Machine-learning estimates, not calculations

* 3C-SiC (F-43m), P on Si's site next to interstitial N: estimated DFT-HSE06 binding energy Eb for P(Si) (q = +1) + N(i) (q = 0) → (P(Si)-N(i)) (q = +1) (> 0 is attractive) 0.41 eV
* polar orthorhombic HfO2 (No. 29), Cd dopant on a Hf site paired with H in an interstitial position: surrogate DFT-HSE06 (remark: shallow levels aren't counted) (-/3-) transition level below the conduction band 1.63 eV
* monoclinic ZrO2 (No. 14), Mg dopant on a Zr site paired with a Zn dopant on a Zr site: ML-predicted DFT-HSE06 (remark: shallow levels aren't counted) (2-/4-) transition level above the valence band 2.07 eV